Rough figures, taken from calculations and perturbed at random

With approximate HSE06 hybrid DFT, we obtain for a defect pair of Hf on the Al site and Ge on the Al site in sapphire (Al2O3) a (2-/1-) thermodynamic transition level below the conduction band edge of 0.99 eV.
With approximate HSE06 hybrid DFT, we obtain for a defect pair of N on the O site and N on the O site in ordered Hf0.5Zr0.5O2 [Pc, no. 7] (ordered alloy) a (2+/3+) thermodynamic transition level below the conduction band edge of 3.26 eV.
With approximate HSE06 hybrid DFT, we obtain for Cl on O's site next to Ge on Ga's site in beta-Ga2O3 [C2/m] a (0/2+) thermodynamic transition level below the conduction band edge of 0.62 eV.
With approximate HSE06 hybrid DFT, we obtain for Ga on Si's site next to Mg on Si's site in α-quartz SiO2 [P3221] a (1-/0) thermodynamic transition level below the conduction band edge of 5.01 eV.
With approximate HSE06 hybrid DFT, we obtain for a defect pair of a B monovacancy and As on the B site in cubic BAs [F-43m, no. 216] a (1-/0) thermodynamic transition level below the conduction band edge of 0.8 eV.
Calculations on a defect pair of an interstitial F atom and S on the C site in 4H-SiC with approximate HSE06 hybrid DFT yield a (1-/0) thermodynamic transition level below the conduction band edge of -0.12 eV.
With approximate HSE06 hybrid DFT, we obtain for an oxygen–aluminum divacancy in rhombohedral LaAlO3 (remark: the host may rearrange around v_Al–v_O(+1)) a (1-/1+) thermodynamic transition level below the conduction band edge of 4.03 eV.
Calculations on a defect pair of Nb on the Hf site and F on the O site in monoclinic HfO2 with approximate HSE06 hybrid DFT yield a (0/1+) thermodynamic transition level below the conduction band edge of 1.31 eV.
With approximate HSE06 hybrid DFT, we obtain for Si on the Al site in AlAs (remark: at or just beyond a band edge in HSE06) a (1-/1+) thermodynamic transition level below the conduction band edge of -0.48 eV.
With approximate HSE06 hybrid DFT, we obtain for a defect pair of interstitial C and B at a substitutional site in cubic diamond (C) a (0/1+) thermodynamic transition level below the conduction band edge of 4.32 eV.
Calculations on a defect pair of interstitial O and Hf on the La site in hexagonal La2O3 [P-3m1, no. 164] with approximate HSE06 hybrid DFT yield a (1-/1+) thermodynamic transition level below the conduction band edge of 3.11 eV.
With approximate HSE06 hybrid DFT, we obtain for a vacancy of Ga next to interstitial F in wurtzite GaN [P63mc] (remark: v_Ga–F_i(0) can rearrange into a lower defect; v_Ga–F_i can rearrange into a lower defect) a (1-/0) thermodynamic transition level below the conduction band edge of 1.51 eV.